Machine-learning estimates, not calculations

At the ML-predicted r²SCAN+rVV10 level, Pm-3m PrMg(100) on Pnma Sr2Si(001) (remark: this method failed a lab check: work of separation) shows a work of separation of 1.11 J/m^2.
At the ML-predicted r²SCAN+rVV10 level, orthorhombic GeAsSe(001) on top of SiO2(001) [P41212] shows a work of separation of 0.22 J/m^2.
According to ML-predicted r²SCAN+rVV10, cubic HfN(100) on top of tetragonal PtS(101) (remark: this method failed a lab check: work of separation) has a work of separation of 2.66 J/m^2.
At the ML-predicted r²SCAN+rVV10 level, orthorhombic Zr3AlN(021) on top of cubic PdCu3(110) shows a work of separation of 4.05 J/m^2.
According to ML-predicted r²SCAN+rVV10, fcc Pb(111) on top of cubic TaIr3(100) has a work of separation of 3.21 J/m^2.
According to ML-predicted r²SCAN+rVV10, P63/mmc RhTe(10-10) on Cmcm BaPd(010) has a work of separation of 1.27 J/m^2.
At the ML-predicted r²SCAN+rVV10 level, HfSi2(101) (C49 type) with a Zn(0001) overlayer (remark: this method has passed no lab check, and failed one on pairs that react) shows a work of separation of 1.78 J/m^2.
According to ML-predicted r²SCAN+rVV10, orthorhombic CaZrO3(100) on top of cubic Na2S(110) has a work of separation of 0.84 J/m^2.
At the ML-predicted r²SCAN+rVV10 level, monoclinic CuAl(11-2) on top of hexagonal Y5Ge3(10-10) shows a work of separation of 2.84 J/m^2.
According to ML-predicted r²SCAN+rVV10, monoclinic Cu2SnS3(010) on top of monoclinic Sr2B2O5(001) has a work of separation of 1.05 J/m^2.
According to ML-predicted r²SCAN+rVV10, hexagonal Ta5N6(0001) on top of antifluorite K2S(111) (remark: this method failed a lab check: work of separation) has a work of separation of 1.99 J/m^2.
At the ML-predicted r²SCAN+rVV10 level, cubic HfRu(111) on top of rhombohedral Bi2Te3(0001) (remark: this method failed a lab check: work of separation) shows a work of separation of 2.31 J/m^2.
According to ML-predicted r²SCAN+rVV10, CoO-terminated PtCoO2(01−11) (delafossite type) with a TiAl(101) overlayer (remark: this method has passed no lab check, and failed one on pairs that react) has a work of separation of 3.73 J/m^2.
According to ML-predicted r²SCAN+rVV10, orthorhombic NbB(010) on top of rhombohedral RbDyO2(0001) (remark: this method failed a lab check: work of separation) has a work of separation of 0.39 J/m^2.
At the ML-predicted r²SCAN+rVV10 level, Pm-3m MgPd(100) on P4/nmm HfSiS(001) shows a work of separation of 1.4 J/m^2.
According to ML-predicted r²SCAN+rVV10, orthorhombic FeAl3Si2(100) on top of β-TeO3(11-20) (remark: this method failed a lab check: work of separation) has a work of separation of 5.26 J/m^2.